Machine-learning estimates, not calculations

Si, palladium–lithium complex (Pd_Si–Li_i); ML-hybrid DFT (HSE06); binding energy E_b for (Pd_Si-Li_i)′ from Pd_Si′ + Li_i^{•} + e⁻ (positive means attraction) 0.9 eV
m-HfO2, fluorine–sodium complex (F_O–Na_Hf); ML-estimated hybrid DFT (HSE06); binding energy E_b for (F_O-Na_Hf)^{×} from F_O^{•} + Na_Hf′ (positive means attraction) 0.98 eV
zircon-type ZrSiO4, cadmium–potassium complex (Cd_Si–K_Zr); ML-predicted hybrid DFT (HSE06) (remark: shallow levels aren't counted); transition level ε(+/0) measured from the VBM 0.78 eV
bixbyite In2O3 (space group Ia-3, cubic), sulfur–fluorine complex (S_O–F_i); estimated hybrid DFT (HSE06) (remark: shallow levels aren't counted); transition level ε(+/-) measured from the VBM 2.07 eV
CaF2 (space group Fm-3m), interstitial Be next to interstitial H; ML-estimated hybrid DFT (HSE06); binding energy E_b for E_F at midgap (positive means attraction) 0.28 eV
diamond-cubic Ge (space group Fd-3m), In on Ge's site next to Zn on Ge's site; ML-predicted hybrid DFT (HSE06); binding energy E_b for (In_Ge-Zn_Ge)′′ from In_Ge′ + Zn_Ge′′ + h⁺ (positive means attraction) -0.27 eV
ZnO, iron–vacancy complex (Fe_Zn–V_O); ML-predicted hybrid DFT (HSE06); binding energy E_b for (Fe_Zn-V_O)^{•••} from Fe_Zn^{•} + V_O^{••} (positive means attraction) -1.02 eV
orthorhombic YF3, diffusion of interstitial sulfur, q=-2; surrogate hybrid DFT (HSE06); migration barrier 1.06 eV
alpha-quartz SiO2 (space group P3221, trigonal), vacancy–beryllium complex (V_O–Be_i); surrogate hybrid DFT (HSE06) (remark: shallow levels aren't counted); transition level ε(2+/+) measured down from the CBM 3.72 eV
theta-Al2O3 (space group C2/m), Na on Al's site next to W on Al's site; ML-predicted hybrid DFT (HSE06) (remark: shallow levels aren't counted); transition level ε(2+/+) measured from the VBM 0.26 eV
InP, chlorine–phosphorus complex (Cl_P–P_i); ML-estimated hybrid DFT (HSE06); binding energy E_b for (Cl_P-P_i)^{•} from Cl_P^{•} + P_i^{×} (positive means attraction) 1.5 eV
zincblende Si0.5Ge0.5, tin–carbon complex (Sn_Ge–C_i), an ordered alloy; ML-predicted hybrid DFT (HSE06); binding energy E_b for (Sn_Ge-C_i)′ from Sn_Ge^{×} + C_i′ (positive means attraction) 0.21 eV
GaN, barium–phosphorus complex (Ba_Ga–P_N); ML-predicted hybrid DFT (HSE06); binding energy E_b for E_F at the VBM (positive means attraction) 1.92 eV
rutile GeO2, diffusion of interstitial manganese, q=+3; surrogate hybrid DFT (HSE06); migration barrier 0.87 eV
hexagonal La2O3 (space group P-3m1, trigonal), germanium–chlorine complex (Ge_La–Cl_i); ML-predicted hybrid DFT (HSE06); binding energy E_b for (Ge_La-Cl_i)′′′′ from Ge_La′′′ + Cl_i′ (positive means attraction) 0.42 eV
bixbyite Sc2O3, V_O-mediated C_O diffusion, q=0; ML-hybrid DFT (HSE06); migration barrier 1.98 eV
MgO, diffusion of interstitial nitrogen, q=+3; ML-DFT (r2SCAN); migration barrier 1.19 eV
ordered Hf0.5Zr0.5O2 (space group Pc, monoclinic), calcium–vacancy complex (Ca_Hf–V_Hf), an ordered alloy; ML-estimated hybrid DFT (HSE06); binding energy E_b for (Ca_Hf-V_Hf)^{×} from Ca_Hf^{×} + V_Hf^{×} (positive means attraction) 1.38 eV
monoclinic Ga2O3, molybdenum–sulfur complex (Mo_Ga–S_O); ML-estimated hybrid DFT (HSE06); binding energy E_b for neutral pair from neutral constituents (positive means attraction) 0.06 eV
sinoite (Si2N2O), boron–potassium complex (B_Si–K_Si); ML-predicted hybrid DFT (HSE06); binding energy E_b for (B_Si-K_Si)′′′ from B_Si′ + K_Si′′ (positive means attraction) -0.08 eV
tetragonal ZrO2, V_Zr-mediated Cd_Zr diffusion, q=-6; ML-estimated DFT (r2SCAN); migration barrier 2.64 eV
GaAs, nitrogen–tungsten complex (N_As–W_Ga); ML-hybrid DFT (HSE06) (remark: shallow levels aren't counted); transition level ε(+/0) measured down from the CBM 0.41 eV
C (space group Fd-3m), F on C's site next to Mg on C's site; surrogate hybrid DFT (HSE06); binding energy E_b for (F_C-Mg_C)^{••} from F_C^{•} + Mg_C^{•} (positive means attraction) 5.13 eV
rocksalt ZrN, V_N-mediated Nb_N diffusion; ML-DFT (r2SCAN); migration barrier 4.17 eV